Estimated by a model fitted to DFT

1. MgO (magnesium monoxide) (No. 225), carbon-on-oxygen substitution paired with a lutetium-on-magnesium substitution: ML-predicted DFT-HSE06 (remark: shallow levels aren't counted) (2+/+) thermodynamic transition level below the conduction band edge 4.69 eV
2. m-zirconium(IV) oxide, calcium-on-zirconium substitution paired with a silicon-on-oxygen substitution: surrogate DFT-HSE06 (remark: shallow levels aren't counted) (2+/0) thermodynamic transition level below the conduction band edge 1.96 eV
3. tetragonal strontium titanium trioxide, germanium-on-strontium substitution paired with the iron interstitial: estimated DFT-HSE06 (remark: shallow levels aren't counted) (3+/+) thermodynamic transition level below the conduction band edge 1.2 eV
4. 2H-moly disulfide, copper interstitial paired with the hydrogen interstitial: ML-estimated DFT-HSE06 (remark: shallow levels aren't counted) (2+/0) thermodynamic transition level below the conduction band edge 1.12 eV
5. HfZrO4 (hafnium zirconate) (No. 7), magnesium-on-hafnium substitution paired with a zirconium-site vacancy, modeled as an ordered alloy: ML-DFT-HSE06 (remark: shallow levels aren't counted) (4-/6-) thermodynamic transition level below the conduction band edge 3.2 eV
6. hexagonal germanium(IV) oxide, phosphorus-on-oxygen substitution paired with a strontium-on-germanium substitution: ML-estimated DFT-HSE06 (remark: shallow levels aren't counted) (3+/2+) thermodynamic transition level below the conduction band edge 3.48 eV
7. diamond cubic elemental silicon (No. 227), substitutional sodium paired with substitutional platinum: ML-DFT-HSE06 (remark: shallow levels aren't counted) (0/-) thermodynamic transition level below the conduction band edge 0.52 eV
8. cubic gallium(III) antimonide, phosphorus-on-antimony substitution paired with an antimony-site vacancy: ML-DFT-HSE06 (remark: shallow levels aren't counted) (+/-) thermodynamic transition level below the conduction band edge 0.39 eV
9. 4H-carborundum, zinc-on-carbon substitution paired with the nitrogen interstitial: estimated DFT-HSE06 (remark: shallow levels aren't counted) (3+/2+) thermodynamic transition level below the conduction band edge 3.06 eV
10. ceria (CeO2) (Fm-3m), O on Ce's site next to a vacancy of O: ML-DFT-HSE06 (remark: shallow levels aren't counted) (3-/4-) thermodynamic transition level below the conduction band edge 0.1 eV
11. HfSiO4 (hafnium(IV) silicate) (No. 141), carbon-on-oxygen substitution paired with a germanium-on-hafnium substitution: ML-predicted DFT-HSE06 (remark: shallow levels aren't counted) (0/-) thermodynamic transition level below the conduction band edge 3.66 eV
12. hexagonal lanthanum sesquioxide (No. 164), carbon-on-oxygen substitution paired with a carbon-on-oxygen substitution: ML-predicted DFT-HSE06 (remark: shallow levels aren't counted) (2+/0) thermodynamic transition level below the conduction band edge 1.93 eV
13. germanium-I, substitutional boron paired with substitutional manganese: ML-DFT-HSE06 (remark: shallow levels aren't counted) (0/-) thermodynamic transition level below the conduction band edge 0.41 eV
14. rutile titanium(IV) oxide, lanthanum-on-titanium substitution paired with the nickel interstitial: ML-estimated DFT-HSE06 (remark: shallow levels aren't counted) (0/-) thermodynamic transition level below the conduction band edge 0.61 eV
15. sinoite (disilicon dinitride oxide), fluorine-on-oxygen substitution paired with a zinc-on-silicon substitution: ML-DFT-HSE06 (remark: shallow levels aren't counted) (-/3-) thermodynamic transition level below the conduction band edge 0.86 eV
16. beta-Si3N4 (P63/m), Y on Si's site next to Zr on Si's site: ML-predicted DFT-HSE06 (remark: shallow levels aren't counted) (-/2-) thermodynamic transition level below the conduction band edge 0.95 eV
17. HfO2 (Pca21), interstitial H next to interstitial Hf: ML-estimated DFT-HSE06 (remark: shallow levels aren't counted) (3-/4-) thermodynamic transition level below the conduction band edge 0.1 eV
18. wurtzite GaN (P63mc), Mn on Ga's site next to interstitial Cr: ML-DFT-HSE06 (remark: shallow levels aren't counted) (+/0) thermodynamic transition level below the conduction band edge 1.12 eV
19. 2H-tungsten(IV) sulfide, titanium-on-tungsten substitution paired with the oxygen interstitial: surrogate DFT-HSE06 (remark: shallow levels aren't counted) (0/-) thermodynamic transition level below the conduction band edge 1.14 eV
20. sphalerite zinc monoselenide, germanium-on-zinc substitution paired with a titanium-on-zinc substitution: surrogate DFT-HSE06 (remark: shallow levels aren't counted) (4+/3+) thermodynamic transition level below the conduction band edge 2.2 eV
21. InGaZnO4 (indium gallium zinc oxide) (No. 10), germanium-on-zinc substitution paired with a tin-on-zinc substitution, modeled as an ordered alloy: ML-estimated DFT-HSE06 (remark: shallow levels aren't counted) (3+/2+) thermodynamic transition level below the conduction band edge 0.43 eV
22. monoclinic gallium sesquioxide, silver-on-gallium substitution paired with an iron-on-gallium substitution: ML-estimated DFT-HSE06 (remark: shallow levels aren't counted) (2+/+) thermodynamic transition level below the conduction band edge 3.89 eV
23. cubic gallium monoarsenide, boron-on-gallium substitution paired with the carbon interstitial: surrogate DFT-HSE06 (remark: shallow levels aren't counted) (0/-) thermodynamic transition level below the conduction band edge 0.25 eV
24. BN (boron nitride) (No. 216), carbon-on-nitrogen substitution paired with a scandium-on-boron substitution: ML-estimated DFT-HSE06 (remark: shallow levels aren't counted) (+/0) thermodynamic transition level below the conduction band edge 5.08 eV
25. bixbyite scandium sesquioxide, carbon-on-scandium substitution paired with the vanadium interstitial: surrogate DFT-HSE06 (remark: shallow levels aren't counted) (4+/3+) thermodynamic transition level below the conduction band edge 3.33 eV
26. wurtzite aluminium nitride (No. 186), arsenic-on-nitrogen substitution paired with a manganese-on-aluminum substitution: ML-predicted DFT-HSE06 (remark: shallow levels aren't counted) (0/-) thermodynamic transition level below the conduction band edge 2.59 eV
27. quartz (silicon(IV) oxide) (No. 154), rhenium-on-silicon substitution paired with a silicon-site vacancy: ML-DFT-HSE06 (remark: shallow levels aren't counted) (0/-) thermodynamic transition level below the conduction band edge 4.04 eV